Rough figures, taken from calculations and perturbed at random

[approximate HSE06] 4H-SiC, Si-site Ge complexed with Si-site Mg: (0/+) level relative to the valence band maximum = 0.28 eV
[approximate HSE06] h-BN in P6₃/mmc, no. 194, B-on-N antisite complexed with N-site C: (-/0) level relative to the valence band maximum = 2.9 eV
[approximate HSE06] diamond cubic Si, substitutional C dopant complexed with a substitutional Sb dopant: (0/+) level relative to the valence band maximum = 1.36 eV
[approximate HSE06] zinc-blende GaAs, Ga-site Mg complexed with interstitial H: (2-/0) level relative to the valence band maximum = 1.15 eV